Compound	Symmetry	System	Method	Γ_4ph as a percentage of Γ_total for heat-carrying phonons
calcium lanthanum cobalt oxide (CaLa₂CoO₆)	P1̄, #2	temp. 300 K	ML-r2SCAN+U	9.9
Er3NiAlS7	P63	at 300 K	ML-r2SCAN meta-GGA	5.10
neptunium vanadium fluoride (NpVF₆)	R3̄, #148	temp. 300 K	ML-r2SCAN+U	14.8
sodium silver sulfide (NaAgS)	Cmcm, #63	temp. 300 K	ML-r2SCAN meta-GGA	25.7
Sr₃BeS₄O₁₆	P2₁/c, #14	temp. 300 K	ML-r2SCAN meta-GGA	22.5
Cs2Sr3Dy6S13	Pnma	at 300 K	ML-r2SCAN meta-GGA	6.2
BiInO₃ (bismuth indate)	C2, #5	temp. 300 K	ML-r2SCAN+U	10.9
zinc gallium sulfide (Zn₃Ga₂S₆)	C222₁, #20	temp. 300 K	ML-r2SCAN meta-GGA	8.2
Ba4Ca6Hf5Ti5N20	P-1	at 300 K	ML-r2SCAN meta-GGA	6.7
Li2WTe4O12	C2/c	at 300 K	ML-r2SCAN meta-GGA	12.0
KHoO2	Pnma	at 300 K	ML-r2SCAN meta-GGA	8.4
P₂NiIrO₈	C2, #5	temp. 300 K	ML-r2SCAN meta-GGA	20.0
Ag2Al2GeS6	C2/m	at 300 K	ML-r2SCAN meta-GGA	15.4
Ba₂Ca₂Cu₃Si₂O₁₁	P3̄m1, #164	temp. 300 K	ML-r2SCAN meta-GGA	13.9
C₁₂H₁₃NO₄	P1̄, #2	temp. 300 K	ML-r2SCAN meta-GGA	20.8
NaIn6GaTe2Se8	P-1	at 300 K	ML-r2SCAN meta-GGA	16.1